Approximate values: calculated results with some random noise added.

We report the approximate DFT-r2SCAN migration barrier (in all three dimensions) for interstitial tin diffusion in Cu2O (#224, cuprite, neutral) (remark: The lowest form's or the saddle's largest moves, in the smaller cell and then in HSE06, add up to over 0.8 Å, so HSE06's value is less sure) as 0.56 eV.
The approximate DFT-r2SCAN number for the migration barrier (in all three dimensions) of interstitial gold diffusion in GaSb (+1 charge state) is 0.1 eV.
Going by approximate DFT-HSE06, the migration barrier (within the (0 0 1) plane) for interstitial phosphorus diffusion in SiC (#186, 4H, -1 charge state) should be about 1.18 eV.
This section concerns interstitial aluminum diffusion in InGaZnO4 (#10, ordered crystalline, +3 charge state) (remark: r2SCAN's barrier changed by +0.46 eV from the smaller supercell to the larger, so it may not be converged in the cell's size; In r2SCAN a form with the displaced host atom further from the guest, or the host further rearranged, lies up to 0.2 eV below the lowest compact form), whose migration barrier (along [0 1 0]) in approximate DFT-HSE06 is about 1.7 eV.
The value we adopt for the approximate DFT-r2SCAN migration barrier (along [1 1 0]) of interstitial boron diffusion in TiSi2 (#70, C54) is 1.50 eV.
The approximate DFT-HSE06 number for the migration barrier (within the (0 0 1) plane) of C migration by the interstitial mechanism in LaAlO3 (R-3c, rhombohedral, charge +4) is about 1.79 eV.
The approximate DFT-HSE06 value of the migration barrier (in all three dimensions) for Ni migration by the vacancy mechanism in MgO (Fm-3m, rock-salt, on Mg's site, paired with a vacancy of Mg, charge -2, unpaired electrons: 2) is about 1.8 eV.
The approximate DFT-r2SCAN data give the migration barrier (within the (0 0 1) plane) for interstitial carbon diffusion in WSe2 (#194, bulk 2H, neutral) as about 1.94 eV.
Question: For interstitial germanium diffusion in AlN (neutral), what is the migration barrier (within the (0 0 1) plane) in approximate DFT-HSE06? Answer: about 1.22 eV.
Approximate DFT-HSE06 predicts the migration barrier (along [0 1 0]) for Ge migration by the interstitial mechanism in Al2O3 (C2/m, θ-phase, charge 0) to be about 0.2 eV.
With approximate DFT-r2SCAN, the migration barrier (in all three dimensions) for interstitial ruthenium diffusion in LiTaO3 (#161, rhombohedral, +2 charge state) is about 4.0 eV.
The entry for Br migration by the interstitial mechanism in SrTiO3 (I4/mcm, tetragonal, charge +1) (remark: The lowest form's or the saddle's largest moves, in the smaller cell and then in HSE06, add up to over 0.8 Å, so HSE06's value is less sure) records the approximate DFT-r2SCAN migration barrier (in all three dimensions) as 1.15 eV.
The approximate DFT-HSE06 functional places the migration barrier (along [0 1 0]) for interstitial zinc diffusion in YF3 (#62, orthorhombic, neutral) at about 0.49 eV.
Turning to interstitial chlorine diffusion in ZrO2 (#14, monoclinic, +1 charge state) (remark: The r2SCAN search in 96 sites also met a path whose top is at only about 1.2 eV), the approximate DFT-r2SCAN migration barrier (within the (1 0 0) plane) amounts to 1.25 eV.
For aluminum-vacancy-assisted migration of aluminum-site scandium in Al2O3 (#12, θ-phase, -3 charge state), the migration barrier (along [0 1 0]) at the approximate DFT-r2SCAN level of theory is 2.72 eV.
The migration barrier (in all three dimensions) for cadmium-vacancy-assisted migration of cadmium-site silicon in CdTe (neutral), according to approximate DFT-HSE06, is about 1.83 eV.
